Properties predicted by machine learning for possibly hypothetical materials

Compound, Symmetry, Method, ΔEf [eV atom⁻¹]
LaTi₅N₅, "R3m, No. 160", ML-r2SCAN, -1.7
Ca₆Mg₂₃C, "Fm3̄m, No. 225", ML-r2SCAN, -0.1
Sr₃CaAs₄Br₂O₁₃, "R3̄, No. 148", ML-r2SCAN+rVV10, -2.2
KLi₂BO₃, "Pmmn, No. 59", ML-r2SCAN, -2.3
Cs2Pa2O5F2, I4/mmm, ML-r2SCAN, -3.5
Ti₈PtSi₂Bi₄, "I4̄2m, No. 121", ML-r2SCAN, -0.5
LaPdZn3, Cmcm, ML-r2SCAN, -0.5
CaLa₁₄Y, "P4/mmm, No. 123", ML-r2SCAN, 0.0
Be2BPN4, R-3m, ML-r2SCAN, -1.0
Gd₂Tl₂Si₄H₂O₁₃, "Fdd2, No. 43", ML-r2SCAN, -2.6
spinel MnRh₂O₄, -, ML-r2SCAN+U, -1.3
ordered TiGe₀.₅Si₁.₅, "Pmmn, No. 59", ML-PBEsol, -0.6